Machine-learning estimates, not calculations

Task: estimate the ML-r2SCAN result for tellurium migration by the vacancy mechanism in CoSi2 [Fm-3m] (fluorite-type, on Si's site, paired with a vacancy of Si).
Answer: diffusion barrier 2.27 eV

Task: estimate the estimated HSE06 result for a complex of Li replacing a B atom and Si replacing a B atom in zinc-blende BAs (remark: shallow levels aren't counted).
Answer: ε(+1/0) − E_V 0.16 eV

Q: What does estimated HSE06 give for the Cd_Hf-Cu_i complex in monoclinic HfO2?
A: The equilibrium binding energy at the host's own trapped hole's level is 0.01 eV.

Task: estimate the estimated HSE06 result for a complex of carbon at an oxygen site and a copper atom at an interstitial site in alpha-Al2O3 [R-3c] (remark: shallow levels aren't counted).
Answer: (+6/+5) level measured from the valence band maximum 0.63 eV